SnNb2O5 (space group Pc, monoclinic) was studied in ML-r²SCAN+rVV10, where its bulk modulus equals 83 GPa.

Within ML-r²SCAN+rVV10, C20H34N4O18Np2 (space group Pna21, orthorhombic) is found to have a bulk modulus of 21.7 GPa.

amorphous Ge15Sb5Te71Se9 was studied in ML-HSE06 hybrid DFT (remark: a learned potential made the glass), where its estimated gap without tail states equals 1.29 eV.

a TiMnB2(100) slab (space group Amm2, orthorhombic) was studied in ML-r2SCAN meta-GGA, where its surface energy equals 3.11 J/m².

Within ML-r²SCAN and r²SCAN+rVV10, AlTe (space group R-3m, rhombohedral) is found to have a static dielectric constant of 8.8.

Within ML-r2SCAN meta-GGA, a La2SbO2(301) slab (space group I4/mmm, tetragonal) is found to have a surface energy of 0.76 J/m².

Ca3NiCu2 (space group Cmcm) was studied in ML-DFT (PBEsol), where its bulk modulus equals 42.5 GPa.

Within ML-BEEF-vdW, on RPBE's structures, a La2CrS4(211) slab (space group I4/mmm, tetragonal) is found to have an adsorption energy of C by BEEF-vdW of 3.62 eV.

Within ML-r2SCAN meta-GGA, amorphous W0.65Al0.13Y0.11Pd0.11 (remark: a learned potential made the glass; the modulus is about 15% above a fully relaxed glass's) is found to have a Young's modulus of 147 GPa.

Within ML-r2SCAN meta-GGA, Ge2Ga3 (space group C2/m, monoclinic) (remark: without LO-TO splitting) is found to have a highest zone-center phonon of 265 cm⁻¹.

Within an ML model of a dielectric-dependent hybrid with spin–orbit coupling, the junction between β-(InxGa1−x)2O3 (x = 0.25) and β-Al0.25In0.25Ga1.5O3 on a (001) β-Ga2O3 substrate (remark: this method failed a lab check) is found to have an electron barrier from the first layer into the second of 0.35 eV.

Within ML-r2SCAN meta-GGA, ZnPd4 (space group I4/m) is found to have a formation energy of -0.26 eV per atom.